Compound  Space group  System  Theory  Remark  Result
Cd15 Mg20 P2 Sn3  Cm  -  ML-GGA-PBEsol  -  resistivity at 300 K 31.9 μΩ cm
Ba1 Ca2 Mg1 O8 Si2  P3̄m1  neutral vacancy on the oxygen sublattice (V_{O}), in the oxygen-rich limit  ML-r²SCAN  -  defect formation energy 6.18 eV
Ag1 Br4 Na1 Sr1  Imma  -  ML-r²SCAN and r²SCAN+rVV10  -  electronic permittivity 3.05
glassy (La₂O₃)₀.₂₅₈(HfO₂)₀.₄₀₃(MgO)₀.₂₃₉(ZrO₂)₀.₁₀₁  -  -  ML-r²SCAN  a learned potential made the glass  static dielectric constant 21.5
Al2 Fe2 O7 Pb1  C2/c  temperature: 300  ML-r²SCAN  -  mean lattice thermal conductivity with one isotope of each element at 300 K by the Boltzmann equation in r2SCAN 2.28 W/(m K)
Ce1 Li4 S8 Y3  R3̄m  -  ML-HSE06  -  estimated band gap 2.36 eV
Bi1 Ca4 I1 Te2  I4/mmm  -  ML-r²SCAN+rVV10  -  mean electron mass 0.39 electron masses
HgCdTe (Hg fraction 0.625)/CdMgTe (Cd fraction 0.25) heterojunction, strained to CdTe (110)  -  -  ML-HSE06 + spin-orbit coupling  this method failed a lab check  hole barrier from the first layer into the second 0.79 eV
Ca2 H6 Os1  Fm3̄m  -  ML-DD-r²SCANH with spin-orbit coupling  -  estimated band gap 4.69 eV
Ag1 Au2 Na1 O6 Ti2  Cmcm  -  ML-r²SCAN  -  hole mass 0.80 m_e
CdSSe (Se fraction 0.8125)/Hg₀.₃₇₅Cd₀.₆₂₅S₀.₆₈₇₅Te₀.₃₁₂₅ heterojunction, strained to GaSb (001)  -  -  ML-HSE06 + spin-orbit coupling  this method failed a lab check  hole barrier from the first layer into the second -0.41 eV
Cu  Fm-3m  dilute Ag solute  ML-r²SCAN  -  heat of solution from its element 0.61 eV
Sr3Se  P63/mcm  -  ML-r²SCAN+rVV10  -  estimated band gap 0.00 eV
In2 S2 Te1  Cc  sulfur-site bromine (Br_{S})  an ML model of the study of a defect (r²SCAN+rVV10, against HSE06's band edges, with one trapped carrier's self-interaction removed)  further charges may be stable  defect's formation energy in mid-gap, under the growth that favours it 0.24 eV
cubic nickel(110)/orthorhombic bismuth sulfide (100)  -  -  ML-r²SCAN+rVV10 with HSE06 band edges  this method failed a lab check  electron barrier 0.06 eV
Bi₃Re gate on amorphous zirconia  -  -  ML-r²SCAN  a learned potential made the glass; this method failed a lab check  effective work function 4.34 eV